Mn4GeSb3 [Ibca] by ML-DFT (r2SCAN) => relative change in magnetic moment per unit volumetric strain, (dM/M)/(dV/V) 0.66
Mn3Ge2Mo2O13 [P-1] by ML-r2SCAN+U => relative change in magnetic moment per unit volumetric strain, (dM/M)/(dV/V) 0.09
MnF3 [P21/c] by ML-r2SCAN+U => relative change in magnetic moment per unit volumetric strain, (dM/M)/(dV/V) 0.02
Ag2IrSc3Y3 [Cm] by ML-DFT (r2SCAN) => relative change in magnetic moment per unit volumetric strain, (dM/M)/(dV/V) 0.76